Machine-learning estimates, not calculations

ML-predicted r2SCAN+rVV10 gives BaPd (010) on a Ga (100) substrate an interface separation energy of 1.27 J/m^2.

ML-predicted r2SCAN+rVV10 predicts that Pbcm TlF(001) on R-3m NiCl2(0001) has an interface separation energy of 0.29 J/m^2.

ML-predicted r2SCAN+rVV10 predicts that P4132 Ta3Al2C(100) on I41/a HfGeO4(001) (remark: this method failed a lab check: work of separation) has an interface separation energy of 2.38 J/m^2.

ML-predicted r2SCAN+rVV10 gives Pt3Sn(111) on N-ended TaN(11−21) (ε-TaN structure) (remark: this method has passed no lab check, and failed one on pairs that react) a work of interfacial separation per unit area of 2.45 J/m^2.

ML-predicted r2SCAN+rVV10 predicts that In (110) on a hexagonal Co (0001) substrate has an interface separation energy of 2.29 J/m^2.

ML-predicted r2SCAN+rVV10 predicts that Pnma NdBO3(100) on R-3 ZnPdF6(0001) has an interface separation energy of 1.49 J/m^2.

ML-predicted r2SCAN+rVV10 gives Ir4Si5 (001) on a PdSb2 (111) substrate an interface separation energy of 2.57 J/m^2.

ML-predicted r2SCAN+rVV10 predicts that ZrTe (10-11) on a K2Se3 (100) substrate (remark: this method failed a lab check: work of separation) has an interface separation energy of 2.56 J/m^2.

ML-predicted r2SCAN+rVV10 gives YMg (110) on a Pd4Se (100) substrate an interface separation energy of 4.15 J/m^2.

ML-predicted r2SCAN+rVV10 gives Cmcm ScGe(010) on Pm-3m TmIn3(110) an interface separation energy of 1.61 J/m^2.

ML-predicted r2SCAN+rVV10 predicts that I-4 Ti3Ge(110) on Pca21 HfO2(110) (remark: this method failed a lab check: work of separation) has an interface separation energy of 2.3 J/m^2.

ML-predicted r2SCAN+rVV10 gives P4/mbm Mo3B2(100) on Fm-3m NbN(100) an interface separation energy of 4.6 J/m^2.

ML-predicted r2SCAN+rVV10 predicts that Cu3Sn (021) on a Pa (110) substrate has an interface separation energy of 3.08 J/m^2.

ML-predicted r2SCAN+rVV10 predicts that the Pb (111)–Sr-terminated SrSnO3 (010) (orthorhombic perovskite type) interface (remark: this method failed a lab check: a work of adhesion's change between two substrates) has a work of interfacial separation per unit area of 0.65 J/m^2.

ML-predicted r2SCAN+rVV10 predicts that SrPd5 (0001) on a PtF4 (100) substrate (remark: this method failed a lab check: work of separation) has an interface separation energy of 2.49 J/m^2.

ML-predicted r2SCAN+rVV10 predicts that hexagonal Co (0001) on a Li2Se (110) substrate (remark: this method failed a lab check: work of separation) has an interface separation energy of 1.16 J/m^2.